Estimated by a model fitted to DFT

compound	symmetry	case	method	remark	result
cubic Y2O3	Ia-3	vacancy of O next to interstitial Li	estimated HSE06	shallow levels aren't counted	ε(1+/0) − Ev 5.07 eV
3C-silicon carbide	-	carbon–zinc complex (CSi–ZnSi)	ML-predicted HSE06	-	association energy (> 0 is attractive) for neutral pair from neutral constituents 0.35 eV
wurtzite gallium nitride	P6_3mc	defect pair of a carbon-on-nitrogen substitution and vanadium in an interstitial position	ML-estimated HSE06	shallow levels aren't counted	ε(2+/1+) − Ev 1.97 eV
alpha-alumina	-	cobalt–oxygen complex (Co_i–O_i)	ML-predicted HSE06	-	association energy (> 0 is attractive) for n-type limit, EF = Ec 0.21 eV
ZrO2	P21/c	Sb migration by the interstitial mechanism, monoclinic, charge +3	surrogate r2SCAN	-	migration barrier 2.22 eV
zircon-type hafnium silicate	-	manganese–antimony complex (MnSi–SbHf)	ML-estimated HSE06	shallow levels aren't counted	ε(1-/3-) − Ev 5.01 eV
rhombohedral lanthanum aluminate	-	interstitial platinum (Pt_i) diffusion, q = +1	estimated r2SCAN	-	migration barrier 1.87 eV
hexagonal lanthanum oxide	-	interstitial sulfur (S_i) diffusion, q = 0	surrogate r2SCAN	-	migration barrier 0.88 eV
fcc aluminum	-	diffusion of aluminum-site sulfur via aluminum vacancies	ML-estimated r2SCAN	-	migration barrier 1.04 eV
fluorite calcium fluoride	-	sodium–titanium complex (NaCa–TiCa)	ML-predicted HSE06	-	association energy (> 0 is attractive) for Na_Ca′ + Ti_Ca^{••} → (Na_Ca–Ti_Ca)^{•} 1.01 eV
fluorite-type nickel disilicide	-	diffusion of nickel-site gallium via nickel vacancies	surrogate r2SCAN	-	migration barrier 3.19 eV
ZB indium phosphide	-	boron–nickel complex (B_In–Ni_i)	ML-predicted HSE06	shallow levels aren't counted	ε(2+/1+) − Ev 0.29 eV